# Estimates from a network trained on simulations for real and hypothetical materials (not first-principles results)

Calculations on Ca$_{2}$YRu (space group Pnma) with ML-r2SCAN meta-GGA yield a predicted E$_{gap}$ of 0.00 eV.

Calculations on GaSF (space group I4/m) with ML-optB86b-vdW yield a predicted E$_{gap}$ of 2.67 eV.